These calculated values have been blurred a little, so none is exact.

The approximate DFT (r2SCAN) value of the lowest energy found at a separation of 4.6 Å relative to the nearest-neighbor pair (charge state -1) for a B–Sn defect pair (BSi–SnGe) in zinc-blende SiGe (ordered alloy phase) (remark: B_Si–Sn_Ge(-1) can rearrange into a lower defect) is about 0.2 eV.
Property: work of separation per unit area; system: the GeO$_2$ (110) [P4$_2$/mnm]/MoS$_2$ (0001) [P6$_3$/mmc] interface; approximate r2SCAN+rVV10 value: 0.5 J/m2.
For the Cd$_{0.75}$Mg$_{0.25}$S$_{0.6875}$Te$_{0.3125}$/Zn$_{0.8125}$Hg$_{0.1875}$Te heterojunction, pseudomorphic on GaSb(001), the approximate HSE06 with spin–orbit coupling valence-band offset (Cd$_{0.75}$Mg$_{0.25}$S$_{0.6875}$Te$_{0.3125}$ minus Hg$_{0.1875}$Zn$_{0.8125}$Te) is -0.59 eV.
The short answer is that the approximate HSE06 with spin–orbit coupling conduction-band offset (Ge minus Si$_{0.125}$Ge$_{0.875}$) for the Ge$_{0.875}$Si$_{0.125}$/Ge heterojunction, pseudomorphic on Ge(110) is 0.0 eV.
As for a La–La defect pair (LaHf–LaHf) in hafnon (HfSiO$_4$), the E$_c$ − ε(-1/-2) with approximate hybrid DFT (HSE06) comes out at 6.06 eV.
Next is the In$_{0.25}$Al$_{0.0625}$Ga$_{0.6875}$As/In$_{0.4375}$Al$_{0.5}$Ga$_{0.0625}$As$_{0.75}$P$_{0.25}$ heterojunction, pseudomorphic on InP(001), where approximate HSE06 with spin–orbit coupling puts the valence-band offset (In$_{0.25}$Al$_{0.0625}$Ga$_{0.6875}$As minus In$_{0.4375}$Al$_{0.5}$Ga$_{0.0625}$As$_{0.75}$P$_{0.25}$) at 0.44 eV.
Modelling Ta migration by the interstitial mechanism in YF3 (Pnma, orthorhombic, charge +5) (remark: The lowest form's or the saddle's largest moves, in the smaller cell and then in HSE06, add up to over 0.8 Å, so HSE06's value is less sure) with approximate DFT (r2SCAN), one finds that the migration barrier E$_m$ in the [0 1 0] direction is about 1.61 eV.
